Provenance: each value below was estimated by a machine-learned model emulating the named method, and none was calculated or measured. Some random noise has been added.

ML-predicted r2SCAN meta-GGA segregation energy for one Cl atom in an interstitial position where Pb meets Si(110) (remark: an idealized interface): about -2.80 eV.
If ML-predicted r2SCAN meta-GGA is used for an overlayer of Ca(111) on N-terminated Ta2N(11-21) with 9.8 atoms of F per square nanometre at the buried interface (remark: not checked against measurements), the resulting relaxed interfacial work of separation is 1.5 J m⁻².
At the ML-predicted r2SCAN meta-GGA level, the segregation energy (negative when the best interface site is more stable than a site inside the semiconductor) for one Ag atom in an interstitial position at the junction of Ti2AlN (MAX phase) and Si(100) (remark: an idealized interface) is -2.3 eV.
ML-predicted HSE06 hybrid DFT | a C$_{\mathrm{i}}$-C$_{\mathrm{i}}$ pair in Ge | binding energy for neutral pair from neutral constituents (energy released on pairing) | 2.8 eV
Modelling F on Si's site next to interstitial O in zinc-blende SiGe (F-43m, an ordered alloy) with ML-predicted HSE06 hybrid DFT, one finds that the association energy (positive = bound) for neutral pair from neutral constituents is 1.6 eV.
With exchange and correlation described by ML-predicted r2SCAN meta-GGA, the best-site segregation energy for N on a host lattice site in the interfacial region of Nb3Ga2/Si(110) (remark: an idealized interface) is -2.1 eV.
This section concerns Si on Cu's site next to interstitial O in Cu2O (Pn-3m), whose binding energy (positive if they attract) (between neutral defects) in ML-predicted HSE06 hybrid DFT is 2.74 eV.
